| Formula | Symmetry | Case | Functional | Remark | Result |
|---|---|---|---|---|---|
| CuNb15Ta18Ba2Te | Pbam | - | ML-r2SCAN+rVV10 | - | visible light transmittance of a 10 nm film 26.7 % |
| Ta3Bi2P6Ir12Pt6 | Cmcm | - | ML-r²SCAN | - | ZPVE 31.7 meV per atom |
| strontium orthogermanate | P2_1/c | Fe_{Sr}, in the growth limit that most favours this defect | ML-r2SCAN with HSE06 band edges | further charges may be stable | formation energy at the VBM for charge state -1 5.82 eV |
| Tb3Sb2Te | C2/c | - | ML-r2SCAN+rVV10 | - | bandwidth of hyperbolic dispersion 0.000 eV |
| PbBrF (001) (P4/nmm)/PbZrO3 (100) (P4mm) | - | - | ML-r2SCAN+rVV10 | - | interfacial dipole -0.24 eV |
| TiLa8Ca2Si5O26 | P1 | - | ML-r²SCAN | - | volumetric mass density 5.12 g/cc |
| La3MoS7 | P212121 | - | ML-r2SCAN+U and HSE06 | - | piezoelectric stress coefficient e33 maximized over crystal orientation 0.16 C/m² |
| AgY2As4 | P-4m2 | - | ML-r2SCAN+rVV10 | - | σ_abs/V for a small spherical nanoparticle in water at λ = 700–1350 nm 5.70 μm²/μm³ |
| CoNiGe | P3m1 | - | ML-r²SCAN | - | cohesive energy (E_coh) 4.50 eV per atom |
| Ca8Ag6PdPtAu4 | R3m | - | ML-r²SCAN | - | visible light transmittance of a 10 nm film 42.9 % |
| Au2NdSi | Fm-3m | - | ML-r²SCAN | - | Pugh ratio (K/G) 6.89 |
| WPtNiSc | F-43m | - | ML-r²SCAN | - | Im ε_inter at ħω = 1.25 eV 30.2 |
| Al11O15N | P1 | - | ML-r²SCAN | - | optical index n 1.75 |
| Sc7SbO5 | Cmcm | - | ML-r²SCAN | - | C11 229 GPa |
| CuLaCO | R-3 | - | ML-r²SCAN | - | hole effective mass including the polaron correction 2.91 m0 |
| ZrAuAl | Pnma | - | ML-r²SCAN | - | net magnetization 0.015 μB/atom |